Estimates, from a fitted model

For each compound: ML-estimated band gap [eV]; ML-estimated bulk modulus K [GPa]; ML-estimated energy of formation [eV/atom]; ML-estimated highest phonon frequency [cm⁻¹]; ML-estimated linear coefficient of thermal expansion [×10⁻⁶ K⁻¹]
C3H10PI = 4.94, 8.0, -0.16, 3265, 31.6
Rb2SiSe3 = 2.71, 16, -1.2, 494, 29.3
InCsTe3 = 1.29, 15, -0.65, 199, 23.7
Cs3La3Si5Pd2S18 = 2.49, 26, -1.4, 625, 15.3
Be2SeO = 3.77, 120, -1.8, 749, 9.2
Rb2CdGe2Se6 = 2.17, 19, -0.79, 310, 20.6
Li0.91Zn0.09Ge1.8Ga0.2N3 = 3.68, 140, -0.52, 859, 6.6
AgInCdSe3 = 1.51, 47, -0.55, 225, 4.2
Cu6GeSnS8 = 1.21, 77, -0.40, 378, 9.8
ZnF1.75H0.25 (space group P42/mnm, tetragonal) = 6.94, 80, -2.4, 1134, 12.9
Na8ZrP4 = 1.41, 30, -0.67, 332, 28.0
Al0.87Y0.13N = 4.87, 180, -1.6, 844, 5.0
GaSbS3 = 2.13, 26, -0.57, 397, 11.8
Nd2Ba3TeO9 = 4.06, 130, -3.0, 712, 9.3
TaBa2N3 = 2.27, 68, -1.3, 837, 10.5
AgO2Sb = 2.56, 42, -1.0, 640, 13.8
Gd2Ba3P4H2O17 = 6.79, 79, -3.1, 1551, 12.5
MnNa2F9 (space group P-62m, hexagonal) = 2.72, 21, -2.2, 684, 28.3
Ba3Sc2Cl2O5 = 5.11, 77, -3.4, 635, 13.9
Sr3H2Pb2C2O11 = 3.55, 63, -2.0, 2503, 17.4
NaYb0.9Cr0.1Ag2S6 = 1.12, 43, -0.77, 424, 16.3
Ba2Zn0.2In0.06B1.94S5.2 = 3.36, 33, -1.4, 973, 15.7
Mn0.97V0.03Se (space group F-43m, cubic) = 3.09, 50, -0.8, 222, 5.7
Er0.8Nd0.2GaO3 = 5.07, 190, -3.1, 722, 8.3